These calculated values have been blurred a little, so none is exact.

Question: For the Si0.84375Ge0.15625–Si0.96875Sn0.03125 heterointerface (substrate: Si0.75Ge0.25(110)), what is the valence-band edge of Si0.84375Ge0.15625 above that of Si0.96875Sn0.03125 in approximate HSE06 with spin–orbit coupling? Answer: 0.08 eV.
Evaluating the valence-band edge of In0.4375Al0.1875Ga0.375As0.5Sb0.5 above that of AlAs0.25Sb0.75 for the In0.4375Al0.1875Ga0.375As0.5Sb0.5–AlAs0.25Sb0.75 heterointerface (substrate: InAs(001)) with approximate HSE06 with spin–orbit coupling gives about 0.27 eV.
The approximate HSE06 with spin–orbit coupling functional places the valence-band edge of In0.6875Ga0.3125As above that of In0.5Al0.5As0.6875P0.3125 for the In0.6875Ga0.3125As–In0.5Al0.5As0.6875P0.3125 heterointerface (substrate: InP(001)) at 0.36 eV.
For the valence-band edge of InAs0.125P0.875 above that of In0.8125Al0.1875As of the InAs0.125P0.875–In0.8125Al0.1875As heterointerface (substrate: InP(001)), approximate HSE06 with spin–orbit coupling yields about -0.6 eV.
[approximate HSE06 with spin–orbit coupling] The valence-band edge of In0.875Ga0.125As above that of In0.8125Al0.1875As for In0.875Ga0.125As/In0.8125Al0.1875As on In0.8125Al0.1875As(001) is 0.0 eV.
At the approximate dielectric-dependent hybrid with spin–orbit coupling level, the valence-band edge of CaHf0.5Sn0.5O3 above that of LaGaO3 for the CaHf0.5Sn0.5O3–LaGaO3 heterointerface (substrate: SrTiO3(001)) is -0.45 eV.
Here the valence-band edge of Hg0.1875Mg0.8125Te above that of Cd0.875Mg0.125Te for the Hg0.1875Mg0.8125Te–Cd0.875Mg0.125Te heterointerface (substrate: Cd0.8125Mg0.1875Te(001)) is given by approximate HSE06 with spin–orbit coupling as -0.04 eV.
The approximate HSE06 with spin–orbit coupling value of the valence-band edge of In0.625Ga0.375P0.75Sb0.25 above that of In0.5Al0.5P0.5Sb0.5 for the In0.625Ga0.375P0.75Sb0.25–In0.5Al0.5P0.5Sb0.5 heterointerface (substrate: InAs0.1875P0.8125(001)) is about -0.04 eV.
What does approximate HSE06 with spin–orbit coupling give for the valence-band edge of AlAs above that of In0.6875Al0.3125P of the AlAs–In0.6875Al0.3125P heterointerface (substrate: GaAs(110))? -0.2 eV.
The approximate HSE06 with spin–orbit coupling value of the valence-band edge of AlAs0.1875Sb0.8125 above that of InAs0.6875Sb0.3125 for AlAs0.1875Sb0.8125/InAs0.6875Sb0.3125 on GaSb(001) (remark: a layer has next to no gap) is -0.46 eV.
Next is the AlAs0.375Sb0.625–InAs heterointerface (substrate: AlAs0.3125Sb0.6875(001)), where approximate HSE06 with spin–orbit coupling puts the valence-band edge of AlAs0.375Sb0.625 above that of InAs at -0.09 eV.
For the In0.5Al0.5As–In0.9375Al0.0625As0.125P0.875 heterointerface (substrate: InP(001)), we find the approximate HSE06 with spin–orbit coupling valence-band edge of In0.5Al0.5As above that of In0.9375Al0.0625As0.125P0.875 to be 0.08 eV.
We consider β-Ga2O3/β-AlIn0.5Ga0.5O3 on β-AlIn0.5Ga0.5O3(−201) (remark: this method failed a lab check: barrier for holes), for which the approximate dielectric-dependent hybrid with spin–orbit coupling valence-band edge of β-Ga2O3 above that of β-AlIn0.5Ga0.5O3 is about 0.10 eV.
Note that the approximate HSE06 with spin–orbit coupling valence-band edge of Si0.5Ge0.5 above that of Si0.8125Ge0.15625Sn0.03125 for Si0.5Ge0.5/Si0.8125Ge0.15625Sn0.03125 on Si0.5Ge0.5(110) is about 0.30 eV.
At the approximate HSE06 with spin–orbit coupling level, the valence-band edge of GaAs above that of MgS0.9375Se0.0625 for the GaAs–MgS0.9375Se0.0625 heterointerface (substrate: GaAs(110)) is 2.7 eV.
